# Machine-learning estimates for materials that may not exist (not simulated directly)

Task: estimate the ML-r2SCAN result for hexagonal ThAl2Ga3 in P6/mmm, #191.
Answer: formation energy per atom -0.26 eV/atom

Q: What does ML-r2SCAN give for a dilute Ga solute in Sn in Fm-3m?
A: The solution energy relative to the elemental solute is 0.36 eV.

Q: What does ML-r²SCAN+rVV10 give for P213 CoSi(100) on R-3m NaErS2(10-14), fit 2 (remark: this method failed a lab check)?
A: The work of separation is 1.07 J/m2.

Task: estimate the ML-r2SCAN result for monoclinic TiBe12Zn3Pt3 in C2/c, #15.
Answer: bare plasma frequency ω_pl 3.20 eV

Task: estimate the ML-r2SCAN result for Ge and Rh on each other's sites in YRhGe2 in Immm (charge: 0).
Answer: E_f (close antisite pair) 1.74 eV

Task: estimate the ML-r2SCAN result for a-Si29.3Y6.3Al1.5O48.5N14.5 (remark: a learned potential made the glass).
Answer: predicted energy gap including band tails 3.75 eV

Task: estimate the ML-r2SCAN result for cubic CaGdAgGa in F-43m, #216.
Answer: bare plasma frequency ω_pl 4.20 eV

Task: estimate the ML-r²SCAN+rVV10 with HSE06 band edges result for the 1L Sb2Te3/Cd(10-10) interface (remark: this method failed a lab check).
Answer: Schottky barrier to the conduction band -0.24 eV